Surrogate-model predictions

Fm-3m HgPo(100) on Cmcm YGe3(010) by surrogate r²SCAN+rVV10 -> work of separation 1.95 J/m²
Pm-3m MgPd (100) grown on Cmcm TiSi2 (021) by surrogate r²SCAN+rVV10 -> work of separation 3.32 J/m²
P6_3/mmc Ru (0001) grown on I-42m Cu2ZnGeSe4 (001) by surrogate r²SCAN+rVV10 (remark: this method failed a lab check: work of separation) -> work of separation 1.86 J/m²
P6/mmm LaGa2 (0001) grown on Imm2 Cu2GeTe3 (101) by surrogate r²SCAN+rVV10 -> work of separation 2.22 J/m²
Ce(001) on SrSnO3(001) (orthorhombic perovskite structure) by surrogate r²SCAN+rVV10 (remark: this method failed a lab check: a work of adhesion's change between two substrates) -> work of separation 3.69 J/m²
Im-3m Ta (110) grown on Fm-3m PbS (111) by surrogate r²SCAN+rVV10 (remark: this method failed a lab check: work of separation) -> work of separation 1.61 J/m²
Fm-3m Co2MnGe (100) grown on Pnma Ir3Si4 (100) by surrogate r²SCAN+rVV10 -> work of separation 4.45 J/m²
Fd-3m YRh2 (110) grown on Pm-3m TbHg (110) by surrogate r²SCAN+rVV10 -> work of separation 3.29 J/m²
P4/mbm V3B2(100) on P21/c La2Si2O7(001) by surrogate r²SCAN+rVV10 (remark: this method failed a lab check: work of separation) -> work of separation 1.91 J/m²
P-3m1 Ta2C (10-10) grown on C2/m Ga4GeO8 (20-1) by surrogate r²SCAN+rVV10 (remark: this method failed a lab check: work of separation) -> work of separation 1.93 J/m²
P6_3/mmc WSe2 (0001) grown on R-3 NiTiO3 (0001) by surrogate r²SCAN+rVV10 -> work of separation 0.61 J/m²
Pm-3m ScAl3 (110) grown on I4_1md TaP (101) by surrogate r²SCAN+rVV10 -> work of separation 2.61 J/m²